Estimated by a model fitted to DFT

Formula  Theory  Remark  Work of separation [J m⁻²]
R-3c GaF3 (01-12) on top of R-3m MgCN2 (01-12)  ML-estimated r2SCAN+rVV10  -  0.8
P4/nmm ZrS (001) on top of P4mm PbTiO3 (210)  ML-estimated r2SCAN+rVV10  this method failed a lab check: work of separation  1.2
P-6m2 NbN(10-10) on Pm-3m BaMoO3(100)  ML-estimated r2SCAN+rVV10  -  2.3
Cmmm BiTi8O7 (010) on top of Pm-3m ZrIr3 (100)  ML-estimated r2SCAN+rVV10  -  3.8
R-3m PtTe (0001) on top of Pnnm CaBr2 (010)  ML-estimated r2SCAN+rVV10  this method failed a lab check: work of separation  0.2
Pm-3m Fe4N (100) on top of P6/mmm ScB2 (11-20)  ML-estimated r2SCAN+rVV10  -  4.8
Sr (001)/C (001) (diamond structure) interface  ML-estimated r2SCAN+rVV10  this method failed its lab check  1.8
P6/mmm YSi2 (11-20) on top of Cccm SrGa2Te4 (010)  ML-estimated r2SCAN+rVV10  this method failed a lab check: work of separation  0.5